Surrogate-model predictions

At the ML-predicted r2SCAN+rVV10 level, ZnTiO₃(0001) covered by Tl(0001) (remark: this method failed a lab check: a work of adhesion's change between two substrates) shows a work of separation of 0.69 J m⁻².
At the ML-predicted r2SCAN+rVV10 level, Fm-3m NbN(100) on I4/mcm Nb5Si3(100) shows a work of separation of 3.17 J m⁻².
According to ML-predicted r2SCAN+rVV10, R-3m CdCN2(11-20) on Fd-3m Ge(110) has a work of separation of 1.11 J m⁻².
According to ML-predicted r2SCAN+rVV10, chalcopyrite CuInTe₂(110) on a cubic PbTe(110) substrate has a work of separation of 0.71 J m⁻².
At the ML-predicted r2SCAN+rVV10 level, fcc Pt(100) on a cubic V₃Sn(110) substrate shows a work of separation of 6.79 J m⁻².
According to ML-predicted r2SCAN+rVV10, tetragonal CuAl₂(101) on a C49 ZrSi₂(001) substrate has a work of separation of 2.18 J m⁻².
According to ML-predicted r2SCAN+rVV10, cubic NaCl(110) on a monoclinic Y₂MoO₆(010) substrate has a work of separation of 0.68 J m⁻².
At the ML-predicted r2SCAN+rVV10 level, Immm Ti3B4(001) on Pna21 BiInO3(100) (remark: this method failed a lab check: work of separation) shows a work of separation of 2.97 J m⁻².
At the ML-predicted r2SCAN+rVV10 level, P-6m2 ZrTe(10-11) on Cmmm CdUO4(010) (remark: this method failed a lab check: work of separation) shows a work of separation of 2.44 J m⁻².
At the ML-predicted r2SCAN+rVV10 level, R-3c Zr3O(10-11) on P63mc ZnO(11-20) (remark: this method failed a lab check: work of separation) shows a work of separation of 3.65 J m⁻².
According to ML-predicted r2SCAN+rVV10, β-silicon nitride-structured Si₃N₄(0001) covered by Ag(001) (remark: this method failed its lab check) has a work of separation of 1.08 J m⁻².
At the ML-predicted r2SCAN+rVV10 level, hexagonal HfB₂(0001) on a tetragonal TmOI(001) substrate (remark: this method failed a lab check: work of separation) shows a work of separation of 1.08 J m⁻².
At the ML-predicted r2SCAN+rVV10 level, HfSi₂(111) covered by Be(0001) (remark: this method has passed no lab check, and failed one on pairs that react) shows a work of separation of 2.23 J m⁻².
According to ML-predicted r2SCAN+rVV10, hexagonal Re(101̄0) on a tetragonal CoPt(100) substrate has a work of separation of 4.77 J m⁻².
According to ML-predicted r2SCAN+rVV10, P6222 NbGe2(10-10) on Fd-3m MgCu2(100) has a work of separation of 2.66 J m⁻².
At the ML-predicted r2SCAN+rVV10 level, hexagonal V₂AlC(0001) on an orthorhombic NiSi(001) substrate shows a work of separation of 4.42 J m⁻².
According to ML-predicted r2SCAN+rVV10, C54-structured TiSi₂(001) covered by Rh(001) (remark: this method has passed no lab check, and failed one on pairs that react) has a work of separation of 5.34 J m⁻².
At the ML-predicted r2SCAN+rVV10 level, Pbcn W2C(101) on P6/mmm ThNi2(0001) shows a work of separation of 4.73 J m⁻².
At the ML-predicted r2SCAN+rVV10 level, tetragonal ZnSnAs₂(100) on a tetragonal BaHfN₂(001) substrate shows a work of separation of 1.11 J m⁻².
According to ML-predicted r2SCAN+rVV10, Fm-3m Pd(100) on I41/amd WB(001) has a work of separation of 4.27 J m⁻².
At the ML-predicted r2SCAN+rVV10 level, cubic Co₂MnGa(100) on an orthorhombic ZnSb(100) substrate (remark: this method failed a lab check: work of separation) shows a work of separation of 2.46 J m⁻².
According to ML-predicted r2SCAN+rVV10, PbFCl-type NdSF(001) on an orthorhombic SrN₆(011) substrate has a work of separation of 0.5 J m⁻².
According to ML-predicted r2SCAN+rVV10, cubic Sc₃InN(100) on a rock-salt TbTe(100) substrate has a work of separation of 1.78 J m⁻².
At the ML-predicted r2SCAN+rVV10 level, Fm-3m Pt(111) on Fm-3m HgPo(110) shows a work of separation of 2.34 J m⁻².
According to ML-predicted r2SCAN+rVV10, trigonal CdAs₂O₆(101̄1) on an orthorhombic BaZnOS(110) substrate has a work of separation of 1.02 J m⁻².
According to ML-predicted r2SCAN+rVV10, cubic YbHg(110) on a cubic TiNiSn(110) substrate (remark: this method failed a lab check: work of separation) has a work of separation of 2.42 J m⁻².
At the ML-predicted r2SCAN+rVV10 level, hexagonal Zr₅Ge₃(101̄0) on a L12 ScRh₃(110) substrate shows a work of separation of 4.85 J m⁻².
At the ML-predicted r2SCAN+rVV10 level, Fm-3m Co2FeAl(110) on Fm-3m MnO(100) (remark: this method failed a lab check: work of separation) shows a work of separation of 1.43 J m⁻².
At the ML-predicted r2SCAN+rVV10 level, C15 HfMo₂(110) on a B2 VTc(100) substrate shows a work of separation of 5.5 J m⁻².
According to ML-predicted r2SCAN+rVV10, tetragonal Ti₂N(111) on a tetragonal Ti₅Se₄(110) substrate has a work of separation of 2.07 J m⁻².
According to ML-predicted r2SCAN+rVV10, cubic FeS₂(100) on a defect chalcopyrite ZnAl₂Se₄(100) substrate has a work of separation of 0.54 J m⁻².
According to ML-predicted r2SCAN+rVV10, rhombohedral Ni₃C(011̄2) on a tetragonal W₅Si₃(110) substrate has a work of separation of 4.76 J m⁻².